Estimated by a model fitted to DFT

R3m MoS2(0001) on Fm-3m Li2S(110); ML-predicted r2SCAN+rVV10; work of separation 0.25 J m⁻²
fcc Cu (100)/hexagonal BN (0001) interface; ML-predicted r2SCAN+rVV10 (remark: this method failed a lab check: work of separation); work of separation 0.44 J m⁻²
hexagonal Ti2GaC (10-10)/chalcopyrite AgGaTe2 (101) interface; ML-predicted r2SCAN+rVV10 (remark: this method failed a lab check: work of separation); work of separation 1.14 J m⁻²
monoclinic Ni3Sn4 (001)/orthorhombic Cu2GeTe3 (010) interface; ML-predicted r2SCAN+rVV10; work of separation 0.91 J m⁻²
C49 ZrSi2 (001)/α-SrTa2O6 (100) interface; ML-predicted r2SCAN+rVV10 (remark: this method failed a lab check: work of separation); work of separation 1.22 J m⁻²
monoclinic TaS3 (10-2)/bct In (101) interface; ML-predicted r2SCAN+rVV10; work of separation 0.37 J m⁻²
cubic LaRu2 (111)/rhombohedral HgIn (10-14) interface; ML-predicted r2SCAN+rVV10; work of separation 2.34 J m⁻²
C2/m Sc2Si2O7(010) on P-6m2 GaSe(0001); ML-predicted r2SCAN+rVV10; work of separation 0.37 J m⁻²
monoclinic MoTe2 (001)/delafossite PtCoO2 (01-12) interface; ML-predicted r2SCAN+rVV10; work of separation 0.82 J m⁻²
B32 LiGa (100)/CsCl-type VTc (110) interface; ML-predicted r2SCAN+rVV10; work of separation 3.25 J m⁻²
Pnma SrRuO3(010) on P-43m Cu3TaSe4(100); ML-predicted r2SCAN+rVV10 (remark: this method failed a lab check: work of separation); work of separation 1.13 J m⁻²
orthorhombic PtGe (001)/tetragonal TiSb2 (110) interface; ML-predicted r2SCAN+rVV10; work of separation 1.9 J m⁻²
tetragonal TaAs (001)/cubic HfC (100) interface; ML-predicted r2SCAN+rVV10; work of separation 2.77 J m⁻²
trigonal MgCl2 (0001)/orthorhombic RuAs2 (001) interface; ML-predicted r2SCAN+rVV10; work of separation 0.36 J m⁻²
tetragonal Nb4O5 (201)/tetragonal ScPO4 (100) interface; ML-predicted r2SCAN+rVV10 (remark: this method failed a lab check: work of separation); work of separation 1.52 J m⁻²
orthorhombic Bi2O2S (110)/cubic Ge (100) interface; ML-predicted r2SCAN+rVV10; work of separation 0.83 J m⁻²
Pm-3m LuMg(100) on Fm-3m Cu(111); ML-predicted r2SCAN+rVV10; work of separation 3.11 J m⁻²
cubic ThN (100)/orthorhombic NiGe (001) interface; ML-predicted r2SCAN+rVV10; work of separation 2.17 J m⁻²
P-4m2 AlGaAs2(100) [zincblende (110)] on P4/mmm TlAlF4(001); ML-predicted r2SCAN+rVV10; work of separation 0.19 J m⁻²
P63/mmc Ti3Al(10-10) on P-6m2 MoC(10-10); ML-predicted r2SCAN+rVV10; work of separation 5.37 J m⁻²
monoclinic HfTe3 (001)/orthorhombic SrN6 (001) interface; ML-predicted r2SCAN+rVV10 (remark: this method failed a lab check: work of separation); work of separation 0.19 J m⁻²
Nb (110)/Mo2N (100) (anti-anatase type) stack; ML-predicted r2SCAN+rVV10 (remark: this method has passed no lab check, and failed one on pairs that react); work of separation 4.1 J m⁻²
tetragonal WO3 (001)/orthorhombic Bi2GeO5 (110) interface; ML-predicted r2SCAN+rVV10; work of separation 0.3 J m⁻²
hexagonal Zr5Si3 (10-10)/monoclinic TaSe3 (001) interface; ML-predicted r2SCAN+rVV10; work of separation 2.56 J m⁻²